Machine-learning estimates, not calculations

ML-estimated HSE06 run on B4 ZnO, complex of Lu at a site normally held by Zn and In on the Zn sublattice at nearest-neighbour separation finished: pair binding energy for a Fermi level at the conduction band's bottom = -0.46 eV